crystal; symmetry; case; functional; remark; result
ScSbSe2; P-1; -; ML-r2SCAN+rVV10; -; permittivity at 633 nm (ε2) 9.3
Ag3Sc5La10Se24; I-4; -; ML-r2SCAN+rVV10; -; hole density of states mass 1.63 m_e
Ac3AsS6; Cmc2_1; at 300 K; ML-r2SCAN+rVV10; -; lattice thermal conductivity (c) 1.49 W/(m K)
Zr5SrO11; P2_1/c; -; ML-r2SCAN shifted to the HSE06 gap; -; onset of direct absorption at 1 per μm 5.76 eV
Ru2Tb3Sb3; C2/m; -; ML-r²SCAN; -; interband ε2 (1.5 eV) 20.1
Al2Li9AsP22; Cm; -; ML-r2SCAN+rVV10 and r2SCAN; -; largest clamped film e31f 0.254 C/m²
SrRh(AsO4)2; C2/m; -; ML-r²SCAN; -; hole mass (along c) 5.1 m_e
Nb4Ta6Po5S30; C2/m; -; ML-r2SCAN+rVV10; -; elastic constant (C12) 15 GPa
PbGeS2; P4/mmm; -; ML-r²SCAN; -; elastic constant (C12) 39 GPa
Zn6Hf2Zr; P6/mmm; -; ML-r²SCAN; -; width of hyperbolic range 0.000 eV
YPdSi2; Cmcm; -; ML-r²SCAN; -; rms Fermi velocity 7.23 ×10⁵ m/s
Ga6CuPt2; P-3m1; -; ML-r²SCAN; -; cohesive energy 4.03 eV/atom
Al5Si; P1; -; ML-r²SCAN; -; states at Fermi level 0.380 per eV per atom
PdPt6Al; P4/mmm; -; ML-r²SCAN; -; absorption of a small sphere in water (700 to 1350 nm) 2.98 μm²/μm³
MgSeO2; C2; -; ML-r2SCAN+U+rVV10 shifted to the HSE06 gap; -; refractive index at long wavelengths 1.89
Ti2CW; P4/mmm; -; ML-r²SCAN; -; mean interband ε2 from 800 to 2500 nm 30.2
TiZnGd2O6; Amm2; -; ML-r2SCAN with spin–orbit coupling; -; conduction spin splitting coefficient α 0.0656 eV Å
AlGaScY; F-43m; -; ML-r²SCAN; -; interband ε2 (3 eV) 15.8
Co28Zr41B31 amorphous alloy; -; -; ML-r²SCAN; a learned potential made the glass; mean bond length 2.671 Å
BiTl2SbO4; C2; -; ML-r²SCAN; -; cohesive energy with spin-orbit coupling 3.38 eV/atom
MgCdSi2P4; I-4; at 300 K; ML-r²SCAN; -; median speed (heat carriers) 3.23 km/s
Ta2PdF12; P-1; -; ML-r2SCAN+U+rVV10 shifted to the HSE06 gap; -; refractive index at 589 nm 1.60
Ni2RuCo2; Pm-3; -; ML-r²SCAN; -; hydrostatic bulk modulus 223 GPa
GeO (germanium monoxide); Pnma; -; ML-r2SCAN+rVV10; -; zero point energy 54.6 meV/atom
Ni7ZnLa8As16; Cmmm; -; ML-r²SCAN; -; interband ε2 (1 eV) 24.0
C6H6Si5; P2_1/c; -; ML-r2SCAN+rVV10; -; hole density of states mass 5.6 m_e
La2GeAl3; Fmmm; -; ML-r²SCAN; -; interband ε2 (1.25 eV) 27.3
C9H6P6; P-1; -; ML-r2SCAN+rVV10; -; electron density of states mass 2.8 m_e
SnSrTe2Se; P4mm; -; ML-r2SCAN+rVV10; -; reflectance (650 nm) 31.6 %
Bi3InAg4Ca2; Immm; -; ML-r2SCAN+rVV10; -; interband ε2 (0.75 eV) 22.9
OsMo3Mn3Ta4; P6_3/m; -; ML-r²SCAN; -; interband ε2 (5 eV) 15.0
In2Ag2Sr; C2/m; -; ML-r²SCAN; -; colour CIELAB (L*) 83.1